ML estimates (not simulated directly):

## Ba$_{2}$CeZrS$_{6}$ (No. 14)
ML-r2SCAN + spin-orbit coupling results
SOC-induced valence-band spin splitting: 0.00 meV